formula & theory & remark & Young modulus [GPa] \\
\hline
melt-quenched amorphous Zr$_{24.2}$Si$_{4.8}$W$_{3.2}$O$_{67.7}$ & ML-r2SCAN+rVV10 & a learned potential made the glass & 109 \\